Surrogate-model predictions

| crystal | system | functional | result |
|---|---|---|---|
| GeO2 | interstitial La [+3], rutile | ML-estimated r2SCAN | hopping barrier for long-range diffusion 1.49 eV |
| AlAs | interstitially diffusing P with charge -1, zinc-blende | ML-predicted HSE06 | migration barrier 0.99 eV |
| rock-salt TiN | Pt_N bound to a nearest-neighbour N vacancy | surrogate r2SCAN | hopping barrier for long-range diffusion 3.72 eV |
| polar orthorhombic HfO2 | +3 state of the Fe interstitial | estimated HSE06 | migration enthalpy 3 eV |
| Y3Al5O12 | W atom at an interstitial site, q = 0, garnet | ML-r2SCAN | migration barrier 1.28 eV |
| SnO | Ti in interstitial configuration in charge state +1, tetragonal | ML-predicted r2SCAN | activation energy for migration 1.1 eV |
| 3C-SiC | interstitial P atom [+1] | ML-estimated r2SCAN | migration barrier 1.99 eV |
| Cu2O | In interstitial in charge state +1, cuprite | surrogate r2SCAN | diffusion barrier 0.4 eV |